Machine-learning estimates, not calculations

ML-r2SCAN+rVV10 predicts that a film of orthorhombic Ti$_{9}$Se$_{2}$(010) on hexagonal Tc(0001) has an interfacial work of separation of 3.29 J/m^2.
ML-r2SCAN+rVV10 predicts that F-43m InP(100) on R-3m KSmS2(10-14) has an interfacial work of separation of 0.73 J/m^2.
ML-r2SCAN+rVV10 predicts that Fm-3m Ag(100) on Pm-3m TmAu(110) has an interfacial work of separation of 2.28 J/m^2.
ML-r2SCAN+rVV10 gives a film of tetragonal Hf$_{2}$Si(211) on cubic ZrRh$_{3}$(100) an interfacial work of separation of 5.08 J/m^2.
ML-r2SCAN+rVV10 predicts that a film of CsCl-type ThTe(111) on cubic LaMg$_{2}$(111) has an interfacial work of separation of 1.71 J/m^2.
ML-r2SCAN+rVV10 predicts that a film of cubic SrZrO$_{3}$(100) on cubic KTaO$_{3}$(110) has an interfacial work of separation of 1.12 J/m^2.
ML-r2SCAN+rVV10 gives P6/mmm YSi2(10-11) on Pm-3m HoHg(100) an interfacial work of separation of 2.35 J/m^2.
ML-r2SCAN+rVV10 gives R-3 Mo3Te4(01-12) on P4/mmm K2PtCl4(201) (remark: this method failed a lab check: work of separation) an interfacial work of separation of 0.41 J/m^2.
ML-r2SCAN+rVV10 predicts that a film of tetragonal Co$_{2}$B(110) on hexagonal Ta$_{3}$AlC$_{2}$(0001) has an interfacial work of separation of 5.37 J/m^2.
ML-r2SCAN+rVV10 gives a film of NaCl-type ThGe(100) on pyrite-type RuTe$_{2}$(100) (remark: this method failed a lab check: work of separation) an interfacial work of separation of 1.23 J/m^2.
ML-r2SCAN+rVV10 gives a film of cubic HfRu(110) on tetragonal Y$_{2}$BiO$_{2}$(001) an interfacial work of separation of 2.52 J/m^2.
ML-r2SCAN+rVV10 gives a film of anti-ThCr2Si2-type La$_{2}$BiO$_{2}$(101) on tetragonal CuGaS$_{2}$(110) (remark: this method failed a lab check: work of separation) an interfacial work of separation of 0.81 J/m^2.
ML-r2SCAN+rVV10 predicts that a film of orthorhombic LaRh(010) on cubic KNiF$_{3}$(100) (remark: this method failed a lab check: work of separation) has an interfacial work of separation of 1.69 J/m^2.
ML-r2SCAN+rVV10 predicts that a film of tetragonal TaAs(001) on zircon-type TbAsO$_{4}$(110) (remark: this method failed a lab check: work of separation) has an interfacial work of separation of 1.95 J/m^2.
ML-r2SCAN+rVV10 gives a film of hexagonal WN(0001) on CrB-type NiB(111) an interfacial work of separation of 5.63 J/m^2.
ML-r2SCAN+rVV10 gives a film of L12 ThRh$_{3}$(100) on triclinic Nb$_{2}$Se$_{9}$(001) (remark: this method failed a lab check: work of separation) an interfacial work of separation of 3.32 J/m^2.
ML-r2SCAN+rVV10 gives a film of hexagonal CrSb(10$\bar{1}$0) on rhombohedral Cs$_{2}$O(0001) (remark: this method failed a lab check: work of separation) an interfacial work of separation of 0.47 J/m^2.
ML-r2SCAN+rVV10 gives a film of tetragonal Zr$_{2}$Ni(110) on tetragonal Mn$_{3}$Ga(001) an interfacial work of separation of 3.47 J/m^2.
ML-r2SCAN+rVV10 gives Fm-3m K2S(110) on P4/nmm TmOI(001) an interfacial work of separation of 0.24 J/m^2.
ML-r2SCAN+rVV10 gives P4/nmm ZrSiS(001) on I4/mmm Sr4P2O(001) (remark: this method failed a lab check: work of separation) an interfacial work of separation of 0.62 J/m^2.
ML-r2SCAN+rVV10 predicts that Pm-3n V3Si(110) on Fddd Ag2SeO4(011) (remark: this method failed a lab check: work of separation) has an interfacial work of separation of 5.1 J/m^2.
ML-r2SCAN+rVV10 gives a film of cubic ZnS(100) on trigonal CaI$_{2}$(0001) an interfacial work of separation of 0.22 J/m^2.
ML-r2SCAN+rVV10 gives P42/mnm RuIn3(001) on Pn-3m Ag2O(100) an interfacial work of separation of 2.74 J/m^2.
ML-r2SCAN+rVV10 gives a film of orthorhombic HfSi$_{2}$(001) on bcc Nb(110) an interfacial work of separation of 3.82 J/m^2.